Estimates for ideal, clean interfaces

Compound	Method	W$_{sep}$ [J/m^2]
Imm2 Cu2GeTe3(010) on P4/nmm CuMnAs(100)	ML-estimated r²SCAN+rVV10	1.06
C2/m NbAs2(001) on Pm-3m ZrIr3(110)	ML-estimated r²SCAN+rVV10	4.36
Fe$_2$B (101) [I4/mcm] on LaRh (010) [Cmcm]	ML-estimated r²SCAN+rVV10	2.55
P-62m Pd2Si(10-10) on R-3m Bi(01-12)	ML-estimated r²SCAN+rVV10	1.59